ML-r2SCAN, quasi-harmonic to first order predicts that ZrIrGe2 (space group Immm) has a mean linear thermal expansion coefficient at 300 K from r2SCAN of 8.5 ppm/K.